Predictions of a model fitted to DFT for possibly hypothetical materials.

At the ML-r²SCAN with HSE06 band edges level, Eu on Ba's site in Ba2ZnO3 (space group C2/c) (in the growth that favours it most) (remark: further charges may be stable) shows a defect formation energy with E_F halfway between the VBM and CBM of 0.1 eV.
At the ML-r²SCAN+rVV10 with HSE06 band edges level, a Ge-for-P substitution (Ge_P) in ordered InAs₀.₂₅P₀.₇₅ (space group Amm2) (at the chemical potential limit most favorable to the defect) (remark: further charges may be stable) shows a defect formation energy with E_F halfway between the VBM and CBM of 0.7 eV.
According to an ML model of the study of a defect (r²SCAN+rVV10, against HSE06's band edges), a Tl-for-Pb substitution (Tl_Pb) in RhPbI₅ (space group P2₁2₁2₁) (remark: further charges may be stable) has a ΔH_f of the defect at E_F = E_VBM + E_g/2 in its most favorable growth limit of 0.3 eV.
According to an ML model of the study of a defect (r²SCAN+rVV10, against HSE06's band edges), U on La's site in LaS2 (space group C2/m) (remark: further charges may be stable) has a ΔH_f of the defect at E_F = E_VBM + E_g/2 in its most favorable growth limit of 0.8 eV.
According to ML-r²SCAN with HSE06 band edges, a Ca-for-Sr substitution (Ca_Sr) in Sr₂Sn₃O₈ (space group C2/m) (at the chemical potential limit most favorable to the defect) (remark: further charges may be stable) has a defect formation energy with E_F halfway between the VBM and CBM of 0.1 eV.
At the ML-r²SCAN+rVV10 with HSE06 band edges level, N on As's site in Ga4SbAs3 (space group P-43m) (in the growth that favours it most) (remark: further charges may be stable) shows a defect formation energy with E_F halfway between the VBM and CBM of 1.8 eV.
At the ML-r²SCAN with HSE06 band edges level, a Mg-for-Al substitution (Mg_Al) in ScGa₂AlO₆ (space group R3) (at the chemical potential limit most favorable to the defect) (remark: further charges may be stable) shows a defect formation energy with E_F halfway between the VBM and CBM of 0.2 eV.
According to an ML model of the study of a defect (r²SCAN+rVV10, against HSE06's band edges, with one trapped carrier's self-interaction removed), Li on Cu's site in CuPN2 (space group I-42d) (remark: further charges may be stable) has a ΔH_f of the defect at E_F = E_VBM + E_g/2 in its most favorable growth limit of 0.2 eV.
At the ML-r²SCAN+rVV10 with HSE06 band edges level, a K vacancy (V_K) in cubic antiperovskite K₃OBr (at the chemical potential limit most favorable to the defect) (remark: further charges may be stable) shows a defect formation energy with E_F halfway between the VBM and CBM of 0.6 eV.
According to ML-r²SCAN with HSE06 band edges, an In vacancy (V_In) in AgMg₂InS₄ (space group I4̄2m) (at the chemical potential limit most favorable to the defect) (remark: further charges may be stable) has a defect formation energy with E_F halfway between the VBM and CBM of 3.2 eV.
According to ML-r²SCAN with HSE06 band edges, Cr on Ge's site in CaGe4O9 (space group C2) (in the growth that favours it most) (remark: further charges may be stable) has a defect formation energy with E_F halfway between the VBM and CBM of 0.8 eV.
According to ML-r²SCAN+rVV10 with HSE06 band edges, a Se vacancy (V_Se) in CdZn₄S₄Se (space group Imm2) (at the chemical potential limit most favorable to the defect) (remark: further charges may be stable) has a defect formation energy with E_F halfway between the VBM and CBM of 1.5 eV.
At the ML-r²SCAN with HSE06 band edges level, S vacancy in Zn4P6N12S (space group I-43m) (in the growth that favours it most) (remark: further charges may be stable) shows a defect formation energy with E_F halfway between the VBM and CBM of 1.9 eV.
At the ML model of the study of a defect (r²SCAN, against HSE06's band edges) level, an Al-for-S substitution (Al_S) in Li₄Ba₃Cu₂Ge₂SiS₁₂ (space group C2) (remark: further charges may be stable) shows a ΔH_f of the defect at E_F = E_VBM + E_g/2 in its most favorable growth limit of 4.1 eV.
According to an ML model of the study of a defect (r²SCAN, against HSE06's band edges), a Sn-for-Sb substitution (Sn_Sb) in Zr₃Pt₃Sb₄ (space group I4̄3d) (remark: further charges may be stable) has a ΔH_f of the defect at E_F = E_VBM + E_g/2 in its most favorable growth limit of 0.4 eV.
According to ML-r²SCAN with HSE06 band edges, F on Se's site in Dy5Sb2P3Se20 (space group P2/m) (in the growth that favours it most) (remark: further charges may be stable) has a defect formation energy with E_F halfway between the VBM and CBM of 1.1 eV.
According to ML-r²SCAN with HSE06 band edges, a Te-for-Sb substitution (Te_Sb) in Mg₂NbSb₃O₁₂ (space group C2/m) (at the chemical potential limit most favorable to the defect) (remark: further charges may be stable) has a defect formation energy with E_F halfway between the VBM and CBM of 0.0 eV.
According to an ML model of the study of a defect (r²SCAN+rVV10, against HSE06's band edges), F on Te's site in Ga7Te10 (space group R32) (remark: further charges may be stable) has a ΔH_f of the defect at E_F = E_VBM + E_g/2 in its most favorable growth limit of 1.5 eV.
According to ML-r²SCAN with HSE06 band edges, K on Ba's site in Ba2Ge (space group Pnma) (in the growth that favours it most) (remark: further charges may be stable) has a defect formation energy with E_F halfway between the VBM and CBM of 0.3 eV.
According to ML-r²SCAN with HSE06 band edges, a Pr interstitial (Prᵢ) in Pr₃Nd₃TeO₁₂ (space group R3̄) (at the chemical potential limit most favorable to the defect) (remark: further charges may be stable) has a defect formation energy with E_F halfway between the VBM and CBM of 4.9 eV.
At the ML model of the study of a defect (r²SCAN, against HSE06's band edges) level, Cu on Ga's site in InGa3N4 (space group Cm) (remark: further charges may be stable) shows a ΔH_f of the defect at E_F = E_VBM + E_g/2 in its most favorable growth limit of 3.3 eV.
According to ML-r²SCAN with HSE06 band edges, a F-for-O substitution (F_O) in C₈H₁₅NO₂ (space group P1̄) (at the chemical potential limit most favorable to the defect) (remark: further charges may be stable) has a defect formation energy with E_F halfway between the VBM and CBM of 1.8 eV.
According to ML-r²SCAN with HSE06 band edges, a Sn-for-Ge substitution (Sn_Ge) in trigonal potassium hexafluorogermanate (at the chemical potential limit most favorable to the defect) (remark: further charges may be stable) has a defect formation energy with E_F halfway between the VBM and CBM of -0.1 eV.
According to ML-r²SCAN+rVV10 with HSE06 band edges, a Ca-for-Ga substitution (Ca_Ga) in Er₃GaS₆ (space group Cmc2₁) (at the chemical potential limit most favorable to the defect) (remark: further charges may be stable) has a defect formation energy with E_F halfway between the VBM and CBM of 1.3 eV.